Within ML-r2SCAN, the vanadium platinum silicide VPt2Si6 (C222, no. 21) is found to have an interband ε2 (0.75 eV) of 17.

C10H8Br2N2In (C2/c, no. 15) was studied in ML-r2SCAN+rVV10 shifted to the HSE06 gap, where its direct absorption at 589 nm equals 0 per μm.

Within ML-r2SCAN, the strontium niobium oxide SrNb2O6 (P-31m, no. 162) is found to have a highest polar longitudinal frequency of 742 cm-1.

Within ML-r2SCAN+rVV10, C12H14Cl4F2O2W (P-1, no. 2) is found to have a hydrostatic bulk modulus of 11 GPa.

the calcium indium phosphide CaIn2P2 (P6_3/mmc, no. 194) was studied in ML-r2SCAN shifted to the HSE06 gap, where its birefringence at 589 nm equals 0.19.

Within ML-r2SCAN, La6IrAs2 (P-62m) is found to have a mean field temperature of 49 K.

Hf3MnAgMo3O (P-62m, no. 189) was studied in ML-r2SCAN, where its lowest plasma frequency equals 1.6 eV.

Within ML-HSE06, the (010) surface of LaMg2TaN4 (Pmn21) (from the bulk band edges) is found to have an electron affinity of 1.4 eV.

Within ML-r2SCAN+rVV10, the lanthanum indium antimonide La2In2Sb3 (C2/m, no. 12) is found to have an elastic constant (C66) of 31 GPa.

CoSbAs (Pmn2_1, no. 31) was studied in ML-r2SCAN+rVV10, where its Young's modulus equals 207 GPa.

Within ML-r2SCAN, Y2Cr4Si3P (P4mm, no. 99) is found to have a resistivity times mean free path of 30 ×10⁻¹⁶ Ω m².

melt-quenched amorphous Al/Ti/Zr-doped HfO2 (9 cation % Al, 7 cation % Ti and 2 cation % Zr) was studied in ML-r2SCAN+rVV10 (remark: a learned potential made the glass), where its mean bond length equals 2.08 Å.